Estimates from a network trained on simulations (not simulated directly).

ML-r2SCAN+rVV10 with HSE06 band edges gives a F-on-O substitution in Ca3Y5ClO10 [#227] (remark: further charges may be stable) a transition level above valence band (+1/0) of 5.09 eV.
ML-HSE06 gives interstitial Li in LiPO3 [Cm] (remark: further charges may be stable) a transition level above valence band (+1/0) of 6.59 eV.